Wherever a method is named below, the value is a machine-learned estimate of what it would give, not a calculation or measurement. Some random noise has been added.

For the trap binding energy (last interstitial only, all species neutral, positive if trapped) for one Ru atom in an interstitial position attached to the dopant-decorated vacancy Sn4V in Si (Fd-3m), the ML-predicted HSE06 value is 1.8 eV.
Note on an interstitial Al atom bound to a vacancy decorated with three Be on adjacent substitutional sites in Ge (Fd-3m): trap binding energy (last interstitial only, all species neutral, positive if trapped) with ML-predicted HSE06 is about 3.4 eV.
Using ML-predicted HSE06, we find that the binding energy for one Mo atom in an interstitial position and the Al_i defect in adjacent positions in the Ge lattice (remark: all defects neutral) is 1.0 eV.
The predicted sequential binding energy (energy with which the preformed neutral cluster holds one further neutral interstitial) for the complex formed when one Mo atom in an interstitial position joins the As4V cluster in germanium, using ML-predicted HSE06, is about 1.7 eV.
Based on ML-predicted HSE06, the capture energy (drop in energy on adding one neutral interstitial to the neutral cluster) for the N_i defect added to the vacancy-dopant cluster Sn2V in Ge (Fd-3m) is estimated at 2.8 eV.
Next is an extra Co atom between lattice sites attached to the MgV cluster in silicon (remark: all defects neutral), where ML-predicted HSE06 puts the interstitial-to-cluster binding energy at 2.51 eV.
Estimated interstitial detachment energy (cost of moving the added interstitial far from the cluster, all species neutral) for one Au atom in an interstitial position held at the vacancy-centred In3V cluster in germanium (ML-predicted HSE06): 3.2 eV.
ML-predicted HSE06 puts the stepwise interstitial binding energy for a vacancy decorated with three Sn on adjacent substitutional sites in Ge after capturing the Au interstitial (remark: all defects neutral) at about 3.2 eV.
Entry for a pair of adjacent defects in Si comprising the Sc interstitial and the S_i defect: ML-predicted HSE06 association energy (energy released on pairing, with all species neutral) = about 1.41 eV.
Method: ML-predicted HSE06; property: incremental interstitial binding energy; structure: the F interstitial trapped by a vacancy with four Se on neighbouring lattice sites in Si (Fd-3m) (remark: all defects neutral); value: 1.0 eV.
What does ML-predicted HSE06 give for the neutral-pair binding energy of the Cr_i defect next to the W_i defect in silicon? 0.7 eV.
Going by ML-predicted HSE06, the binding energy (drop in energy from two distant neutral defects to one neutral pair) for the Al-on-Si substitution immediately neighbouring one Pd atom in an interstitial position in Si should be 1.67 eV.
The ML-predicted HSE06 prediction for the defect-pair binding energy of the S interstitial as a nearest neighbour of substitutional Li on the Ge site in germanium (remark: all defects neutral) is about 2.2 eV.
The pair binding energy that ML-predicted HSE06 assigns to a complex of a single Ti atom replacing Ge and the Sn-on-Ge substitution at nearest-neighbour separation in germanium (remark: all defects neutral) is 0.5 eV.
